Task: estimate the ML-r²SCAN result for Hf3GeAl2 (space group #123).
Answer: incompressibility 124 GPa

Task: estimate the ML-r2SCAN+rVV10 result for the interchange of one Y atom and one Te atom in Y4As2Te3 (space group #164) (charge: 0).
Answer: energy cost of swapping two nearby atoms 5.72 eV

Q: What does ML-GW (G₀W₀@r2SCAN) give for SnF3 (space group P21/m)?
A: The estimated band gap is 6.18 eV.

Task: estimate the ML-r2SCAN+rVV10 result for cubic LaNi2(100) deposited on cubic SiGe(110) (remark: this method failed a lab check).
Answer: work of separation 2.93 J/m^2

Q: What does ML-r2SCAN+rVV10 give for rhombohedral Sb(0001) deposited on trigonal SnS2(0001), fit 2 (remark: this method failed a lab check)?
A: The work of separation is 0.28 J/m^2.

Task: estimate the ML-HSE result for Pt2USi2 (space group #139).
Answer: estimated band gap 0.00 eV

Q: What does ML-r2SCAN+rVV10 give for Sr2GeO4 (space group #14)?
A: The m_e* is 0.42 m₀.

Q: What does an ML model of the study of adsorption in HSE06+D4 (starting from r2SCAN's structures) give for Th2Ge3(021) surface (space group #59)?
A: The ΔE_ads of H (HSE06-D4) is -0.51 eV.

Task: estimate the ML-r2SCAN+rVV10 result for KZn2(SO3)2(OH)·H2O (space group #2).
Answer: hole eff. mass 6.2 m₀

Task: estimate the ML-r2SCAN with HSE06 band edges result for interstitial H in CaS2 (space group #139) (remark: further charges may be stable).
Answer: (+1/0) donor level above the valence band 0.73 eV

Q: What does ML-r2SCAN+rVV10 give for non-crystalline Ta17Se72S11 (at.%) (remark: a learned potential made the glass)?
A: The modulus of elasticity in tension is 19.8 GPa.

Q: What does ML-r2SCAN+rVV10 give for CuZn(110) on NaF(001) (rock salt structure) (remark: this method failed a lab check)?
A: The work of separation is 0.32 J/m^2.

Q: What does ML-HSE give for Rh on Al's site in CuAlSiO4F (space group C2/c) (remark: further charges may be stable)?
A: The acceptor ionization energy (0/-1) is 3.40 eV.

Task: estimate the ML-r²SCAN result for Ir3Zn2 (space group #213).
Answer: E_form -0.09 eV per atom

Task: estimate the ML-HSE06+SOC result for the interface of In0.5Ga0.5As0.9375Sb0.0625 with InGaAs (In fraction 0.3125) (substrate: InP(110)) (remark: this method failed a lab check).
Answer: barrier height for electrons going from In0.5Ga0.5As0.9375Sb0.0625 to In0.3125Ga0.6875As -0.06 eV

Task: estimate the ML-r²SCAN result for Ta2Nb2V3Sb3Ru5(100) surface (space group #62).
Answer: specific surface energy 1.99 J/m^2

Q: What does ML-HSE give for a Cu vacancy in HfCuNaSeS2 (space group #63) (remark: further charges may be stable)?
A: The acceptor ionization energy (0/-1) is 0.01 eV.

Q: What does ML-r²SCAN give for Ga4B15Pd29Pt24 (space group #25)?
A: The estimated band gap is 0.00 eV.

Q: What does ML-r2SCAN+U+rVV10 give for In2CeTlCl6 (space group #146)?
A: The hole eff. mass is 27.0 m₀.

Task: estimate the ML-r²SCAN result for the (01-12) surface of Mo4Co (space group R-3m).
Answer: specific surface energy 2.95 J/m^2

Q: What does ML-r²SCAN give for LiBaScS3 (space group Cmcm)?
A: The r2SCAN high-frequency relative permittivity is 5.58.

Q: What does an ML model of a dielectric-dependent hybrid+SOC give for the interface of Ba0.5Sr0.5TiO3 with KTa0.5Nb0.5O3 (substrate: SrTiO3(001)) (remark: this method failed a lab check)?
A: The barrier height for electrons going from Ba0.5Sr0.5TiO3 to KTa0.5Nb0.5O3 is -0.34 eV.

Task: estimate the ML-HSE06 on a learned potential's paths result for diffusion of interstitial Mg in ordered Mg0.5Hg0.5S (space group #26) (ion charge: 1, path: the easiest).
Answer: migration barrier 0.69 eV

Task: estimate the ML-r2SCAN+rVV10 with HSE06 band edges result for single-layer Bi2Te3 supported on Pb(111) (remark: this method failed a lab check).
Answer: electron injection barrier -0.76 eV

Q: What does ML-r²SCAN give for GaSrF5 (space group #19)?
A: The estimated band gap is 7.01 eV.

Q: What does ML-r2SCAN+rVV10 give for YFrSe2 (space group #166)?
A: The m_e* is 0.48 m₀.

Task: estimate the ML-r2SCAN+rVV10 result for amorphous Hf77Al18Ta5 oxide (remark: a learned potential made the glass).
Answer: modulus of elasticity in tension 151 GPa

Task: estimate the ML-r2SCAN+rVV10 result for Bi3SbTe6(001) surface (space group #6).
Answer: specific surface energy 0.18 J/m^2

Task: estimate the ML-r2SCAN+rVV10 result for non-crystalline C53H47 (density 2.236 g/cm³) (remark: a learned potential made the glass).
Answer: formation energy per atom (E_form) 0.20 eV per atom

Q: What does ML-r2SCAN+rVV10 give for trigonal Hf2N2S(0001) deposited on orthorhombic LaGaO3(001) (remark: this method failed a lab check)?
A: The work of separation is 2.00 J/m^2.

Q: What does ML-r²SCAN give for IrRe4N (space group #187)?
A: The estimated band gap is 0.00 eV.

Q: What does ML-r²SCAN give for a neutral Dy vacancy in Al5Dy3O12 garnet (μ_Dy at the Dy-rich limit)?
A: The defect formation enthalpy ΔH_f is 15.36 eV.